## NiSnO3 in R-3, (0001) surface
ML-r²SCAN+U results
IP: 5.98 eV

## film of P42/mnm MoO2(101) on Pnma YScO3(100)
ML-r²SCAN+rVV10 results
remark: this method failed a lab check
work of separation W_sep: 2.21 J/m2